Estimates, from a fitted model

# ML-estimated bulk modulus [GPa]; ML-estimated thermal conductivity λ [W/(m K)]
Rb2CaC2O6 (R-3m) | 45.3 1.6
Ba2Zn3Pd2F18 | 44.1 1.2
BaCeSe3 | 48.6 1.0
B3PO6 | 29.3 7.3
Y2HgS4 | 73 1.9
Ni0.05Co0.95Cl2O6 | 22.6 2.3
CaHo3B6Pt6C5 | 202 12
FeTeAsF7 | 23.2 1.0